Surrogate-model predictions

## 4H-SiC, complex of B at a C site and a K_i interstitial
estimated HSE06 results
remark: shallow levels aren't counted
(+1/0) level measured from the valence band maximum: 0.26 eV